Task: estimate the ML-r²SCAN result for TiZn6Al2 (Immm).
Answer: predicted band gap 0.00 eV